Al5FrS8 [C2/m] by ML-GW (G0W0 from r²SCAN) -> estimated bandgap energy 3.9 eV
amorphous Se40Ge35Al25 by ML-r²SCAN+D3 (remark: a learned potential made the glass) -> formation energy per atom -0.5 eV per atom
NaGeSbTe3 [Cm] by ML-r²SCAN -> directionally averaged lattice thermal conductivity κl at 300 K for a monoisotopic composition (Peierls–Boltzmann equation, r2SCAN) 0.8 W/mK
Mn2Cr3N [P41] by ML-r²SCAN -> shear elastic modulus 90 GPa